# Values estimated by a neural network (not simulated directly)

Ti3Nb5Tl2C3N2 [P3m1], (10-11) surface by ML-r2SCAN+rVV10 → surface energy γ 2.30 J m⁻²